Estimated by a model fitted to DFT

Task: estimate the estimated r2SCAN+rVV10 result for Ti$_2$InN(0001) on top of YPd$_3$(110).
Answer: work per unit area to separate the interface into two free surfaces 4.34 J m⁻²

Q: What does estimated r2SCAN+rVV10 give for SrGa$_4$(103) on top of TiSi$_2$(001) [Cmcm]?
A: The work per unit area to separate the interface into two free surfaces is 1.56 J m⁻².

Q: What does estimated r2SCAN+rVV10 give for Ag$_3$Sn(001) on top of Bi$_2$Te$_2$Se(0001) (remark: this method failed a lab check: work of separation)?
A: The work per unit area to separate the interface into two free surfaces is 0.45 J m⁻².

Task: estimate the estimated r2SCAN+rVV10 result for Cu(100) on top of MgV$_2$O$_6$(10$\bar{1}$) (remark: this method failed a lab check: work of separation).
Answer: work per unit area to separate the interface into two free surfaces 1.07 J m⁻²

Q: What does estimated r2SCAN+rVV10 give for TbAs(100) on top of Pd$_4$Se(110)?
A: The work per unit area to separate the interface into two free surfaces is 2.4 J m⁻².

Q: What does estimated r2SCAN+rVV10 give for NiGe(101) on top of Y$_2$BiO$_2$(103)?
A: The work per unit area to separate the interface into two free surfaces is 1.55 J m⁻².

Q: What does estimated r2SCAN+rVV10 give for Pt(110) on top of NaLuS$_2$(10$\bar{1}$4) (remark: this method failed a lab check: work of separation)?
A: The work per unit area to separate the interface into two free surfaces is 2.14 J m⁻².

Task: estimate the estimated r2SCAN+rVV10 result for C2/c Cu6Sn5(110) on Fm-3m Al(111).
Answer: work per unit area to separate the interface into two free surfaces 1.8 J m⁻²

Q: What does estimated r2SCAN+rVV10 give for Fm-3m HfC(100) on Fm-3m RbBr(100) (remark: this method failed a lab check: work of separation)?
A: The work per unit area to separate the interface into two free surfaces is 0.32 J m⁻².

Task: estimate the estimated r2SCAN+rVV10 result for P213 PtAl(110) on P-4m2 AlGaAs2(100) [zincblende (110)] (remark: this method failed a lab check: work of separation).
Answer: work per unit area to separate the interface into two free surfaces 1.9 J m⁻²

Q: What does estimated r2SCAN+rVV10 give for Co$_2$FeAl(110) on top of CoGa(110)?
A: The work per unit area to separate the interface into two free surfaces is 4.69 J m⁻².

Q: What does estimated r2SCAN+rVV10 give for Pd$_3$S(001) on top of Ta$_2$N(10$\bar{1}$0)?
A: The work per unit area to separate the interface into two free surfaces is 3.55 J m⁻².

Q: What does estimated r2SCAN+rVV10 give for Ag$_3$Sn(100) on top of Ta$_2$C(10$\bar{1}$0)?
A: The work per unit area to separate the interface into two free surfaces is 3.46 J m⁻².

Task: estimate the estimated r2SCAN+rVV10 result for NiSi$_2$(111) on top of LuTaO$_4$(010) (remark: this method failed a lab check: work of separation).
Answer: work per unit area to separate the interface into two free surfaces 0.65 J m⁻²

Task: estimate the estimated r2SCAN+rVV10 result for TiGa$_3$(001) on top of ScGe$_2$(001).
Answer: work per unit area to separate the interface into two free surfaces 2.67 J m⁻²

Q: What does estimated r2SCAN+rVV10 give for ZrB$_2$(10$\bar{1}$1) on top of WB$_2$(0001)?
A: The work per unit area to separate the interface into two free surfaces is 4.77 J m⁻².

Task: estimate the estimated r2SCAN+rVV10 result for Cu$_2$CdGeS$_4$(110) on top of hexagonal GaN(10$\bar{1}$0).
Answer: work per unit area to separate the interface into two free surfaces 0.71 J m⁻²

Task: estimate the estimated r2SCAN+rVV10 result for PbCl$_2$(101) on top of RbLuSe$_2$(10$\bar{1}$4).
Answer: work per unit area to separate the interface into two free surfaces 0.58 J m⁻²

Q: What does estimated r2SCAN+rVV10 give for hexagonal YSi$_2$(10$\bar{1}$1) on top of K$_2$O(111) (remark: this method failed a lab check: work of separation)?
A: The work per unit area to separate the interface into two free surfaces is 0.41 J m⁻².

Q: What does estimated r2SCAN+rVV10 give for NdAlO$_3$(0001) on top of rhombohedral LaAlO$_3$(0001)?
A: The work per unit area to separate the interface into two free surfaces is 3.16 J m⁻².

Task: estimate the estimated r2SCAN+rVV10 result for Pnma SrNbO3(100) on Fm-3m Ir(100).
Answer: work per unit area to separate the interface into two free surfaces 3.76 J m⁻²

Task: estimate the estimated r2SCAN+rVV10 result for P63/mmc Ti3SiC2(0001) on Pm-3m K3OI(100) (remark: this method failed a lab check: work of separation).
Answer: work per unit area to separate the interface into two free surfaces 2.38 J m⁻²

Task: estimate the estimated r2SCAN+rVV10 result for MnAs(10$\bar{1}$1) on top of Mo(110).
Answer: work per unit area to separate the interface into two free surfaces 3.25 J m⁻²

Q: What does estimated r2SCAN+rVV10 give for Pb(001) on ZrSiO4(100) (zircon structure) (remark: this method failed a lab check: a work of adhesion's change between two substrates)?
A: The reversible work per unit area to separate the interface into two free surfaces is 0.45 J m⁻².